ML-r2SCAN predicts that trigonal NbPdPt₂ (P3m1, #156) has a formation energy per atom of -0.57 eV/atom. ML-r2SCAN+rVV10 gives rhombohedral Br₈Cs₃PbTl₃ (R-3m, #166) an electron effective mass m* of 0.62 m_0. ML-r2SCAN gives ZrCu₅/InGaAs₂ (110) an interfacial energy γ of 0.52 J/m2. ML-r2SCAN with HSE06 band edges predicts that ErZn₁₂/3C-SiC (001) (remark: this method failed a lab check; 4f levels left out) has an n-type Schottky barrier of 0.48 eV. ML-r2SCAN and r2SCAN+rVV10 gives orthorhombic PS₄SrTl (Pnma, #62) an ion-clamped dielectric constant of 5.04. ML-r2SCAN+rVV10 gives LaCdP4 (P21/c) a predicted bandgap energy of 0.57 eV. ML-r2SCAN+rVV10 gives I4/mmm Ba4As2O(101) on Cmcm CsCuO(010), fit 3 (remark: this method failed a lab check) a work per unit area to separate the interface into two free surfaces of 0.57 J/m2. ML-r2SCAN predicts that orthorhombic Ba₂O₄Pt (Pbam, #55) has a bulk modulus B of 98 GPa. ML-r2SCAN+rVV10 gives triclinic Cl₁₅SrV₆ (P-1, #2) a formation energy per atom of -1.82 eV/atom. ML-r2SCAN with hybrid band edges predicts that a-Si₀.₈Nb₀.₂O₂.₁/SiGe (remark: a learned potential made the glass; this method failed a lab check) has an electron injection barrier of 1.93 eV. ML-r2SCAN+U gives NiReAsO7 (P-3) a G-modulus of 40.9 GPa. ML-r2SCAN gives the (10-1) surface of Au2VSb (P21/m) a work function φ of 4.59 eV. ML-r2SCAN gives W-doped Al at 800 K a grain-boundary segregation free energy ΔG_seg of -0.35 eV. ML-DD-RSH-CAM gives V_N in trigonal BaMg₂N₂ (P-3m1, #164) (remark: further charges may be stable) a (+/0) charge transition level above the VBM of 2.53 eV. ML-r2SCAN predicts that amorphous Ti–Si–Mg–O (15.8 at.% Ti, 12.2 at.% Si, 7.9 at.% Mg and 64 at.% O) (remark: a learned potential made the glass) has a ΔE_form of -2.97 eV/atom. ML-r2SCAN+rVV10 gives cubic Au₃₂S₁₅Te (P-43m, #215) a mh of 2.90 m_0.